Estimates, from a fitted model

# ML-estimated shear modulus G [GPa]; ML-estimated Debye temperature [kelvin]; ML-estimated highest phonon frequency [cm-1]
AlNbTa = 92 350 420
rhombohedral Lu$_{1.6}$Bi$_{0.4}$S$_{3}$ (#167) = 32.9 240 340
CaVAgS4 = 17.3 250 460
Al$_{0.3}$Ga$_{0.7}$BMo = 135 580 690
Mn2NbB4 = 174 790 830
orthorhombic HfSiMn (#62) = 100 410 410
CaH4SeO6 = 16.9 360 2500
H$_{19}$CCl$_{21}$ = 3.52 180 2300
LiNdO2 (P41212) = 52 420 570
Sc$_{0.02}$Y$_{0.98}$N = 126 590 300
InTi$_{3}$BP = 91 490 600
La$_{0.8}$Sm$_{0.2}$ = 16.3 150 120
CoSiH$_{2}$O$_{4}$ = 40.2 530 2600
monoclinic LiAlSO$_{5}$ (#14) = 49.0 620 1300
Ti$_{2}$Nd$_{2}$S$_{7}$ = 37.2 330 390
tetragonal Bi$_{2}$AlIO$_{4}$ (#123) = 41.2 280 660
Hf$_{0.08}$Zr$_{0.92}$ = 37.9 260 170
O$_{6}$Rb$_{4}$SrTe = 23.6 270 630
YC$_{6}$ = 102 550 1700
NdPtGe = 38.8 240 210
V$_{2}$Ti = 31.7 290 300
Ti2SnC0.85N0.15 = 86 470 660
PdFeTa = 84 320 280
RuSn = 66 300 240
Ga$_{2}$Sm$_{2}$SrO$_{7}$ = 83 500 700
Tl2S3 = 10.0 140 390
La2TeS2 = 25.8 220 260
Sn$_{3}$CrZn$_{3}$Sb$_{6}$P$_{2}$ = 27.6 220 310
Y$_{2}$Rb$_{3}$GeI$_{5}$ = 9.3 140 200
PbCo$_{4}$Na$_{4}$ = 14.4 210 330
AlZr$_{3}$CN = 113 540 600
InSnSe$_{2}$ = 16.8 180 180